Estimated by a model fitted to DFT

Q: What does surrogate r2SCAN+rVV10 give for a tetragonal ZrH₂ (101)/tetragonal MoSi₂ (101) junction?
A: The ideal work of separation (W_sep) is 2.6 J m⁻².

Task: estimate the surrogate r2SCAN+rVV10 result for P4/mmm TiAlN2(001) [rock salt (100)] on Pm-3m ZrIr3(111).
Answer: ideal work of separation (W_sep) 3.59 J m⁻²

Task: estimate the surrogate r2SCAN+rVV10 result for Pm-3m TbMg(100) on I4/mmm Sr4As2O(001) (remark: this method failed a lab check: work of separation).
Answer: ideal work of separation (W_sep) 1.09 J m⁻²

Task: estimate the surrogate r2SCAN+rVV10 result for Fd-3m C(111) on F-43m LuNiSb(110).
Answer: ideal work of separation (W_sep) 3.38 J m⁻²

Q: What does surrogate r2SCAN+rVV10 give for a hexagonal Ho (0001)/tetragonal Ni₂B (101) junction?
A: The ideal work of separation (W_sep) is 4.18 J m⁻².

Q: What does surrogate r2SCAN+rVV10 give for a trigonal Sc₂C (0001)/rhombohedral TlBiS₂ (101̄4) junction (remark: this method failed a lab check: work of separation)?
A: The ideal work of separation (W_sep) is 3 J m⁻².

Task: estimate the surrogate r2SCAN+rVV10 result for a cubic V (110)/tetragonal Cr₅B₃ (112) junction.
Answer: ideal work of separation (W_sep) 5.69 J m⁻²

Task: estimate the surrogate r2SCAN+rVV10 result for a trigonal Ni₂In₃ (101̄0)/cubic Mo (110) junction.
Answer: ideal work of separation (W_sep) 3.42 J m⁻²

Q: What does surrogate r2SCAN+rVV10 give for an orthorhombic NiB (111)/rhombohedral SrCN₂ (011̄2) junction (remark: this method failed a lab check: work of separation)?
A: The ideal work of separation (W_sep) is 0.86 J m⁻².

Q: What does surrogate r2SCAN+rVV10 give for a cubic Nb (111)/trigonal ZrTe₂ (0001) junction?
A: The ideal work of separation (W_sep) is 1.88 J m⁻².

Q: What does surrogate r2SCAN+rVV10 give for a cubic HfN (100)/cubic Mo₃Ge (100) junction?
A: The ideal work of separation (W_sep) is 3.03 J m⁻².

Q: What does surrogate r2SCAN+rVV10 give for a cubic Cu (110)/monoclinic GdNbO₄ (010) junction (remark: this method failed a lab check: work of separation)?
A: The ideal work of separation (W_sep) is 1.05 J m⁻².